ML estimates for possibly hypothetical materials (not simulated directly).

We ran ML-r²SCAN on amorphous Zr58Pb42 oxide (remark: a learned potential made the glass) and found that its DC dielectric constant is 23. We ran ML-r²SCAN on melt-quenched amorphous Se0.5Sb0.23Mg0.15Te0.12 (remark: a learned potential made the glass) and found that its DC dielectric constant is 24. We ran ML-r²SCAN on melt-quenched amorphous Bi0.46Si0.45Y0.09Ox (remark: a learned potential made the glass) and found that its DC dielectric constant is 14. When melt-quenched amorphous hafnium silicon aluminum oxynitride (Hf0.55Si0.34Al0.11O1.641N0.203) is calculated with ML-r²SCAN (remark: a learned potential made the glass), the DC dielectric constant is 12.